According to ML-r2SCAN+rVV10, 2L-ThTe3 (remark: this method failed a lab check) has a work of separation W_sep of 0.294 J m⁻².

At the ML-r2SCAN+rVV10 level, 2L-LaSbSe3 (remark: this method failed a lab check) shows a work of separation W_sep of 0.317 J m⁻².

At the ML-r2SCAN+rVV10 level, 2L-VTe4Br (remark: this method failed a lab check) shows a work of separation W_sep of 0.303 J m⁻².

At the ML-r2SCAN+rVV10 level, 2L-Nb3RhS8 (remark: this method failed a lab check) shows a work of separation W_sep of 0.356 J m⁻².

At the ML-r2SCAN+rVV10 level, bilayer AlGaO3 (remark: this method failed a lab check) shows a work of separation W_sep of 0.393 J m⁻².

At the ML-r2SCAN+rVV10 level, 2L-YAgP2Se6 (remark: this method failed a lab check) shows a work of separation W_sep of 0.249 J m⁻².

At the ML-r2SCAN+rVV10 level, 2L-CuSe2Cl (remark: this method failed a lab check) shows a work of separation W_sep of 0.284 J m⁻².

According to ML-r2SCAN+rVV10, bilayer SrCl2 (group 164) (remark: this method failed a lab check) has a work of separation W_sep of 0.266 J m⁻².

At the ML-r2SCAN+rVV10 level, 2L-KGa3H3O3 (remark: this method failed a lab check) shows a work of separation W_sep of 0.295 J m⁻².

According to ML-r2SCAN+rVV10, bilayer MnMoSeO6 (remark: this method failed a lab check) has a work of separation W_sep of 0.468 J m⁻².

According to ML-r2SCAN+rVV10, 2L-PdO2 (remark: this method failed a lab check) has a work of separation W_sep of 0.384 J m⁻².

According to ML-r2SCAN+rVV10, 2L-AgGaP2S6 (remark: this method failed a lab check) has a work of separation W_sep of 0.263 J m⁻².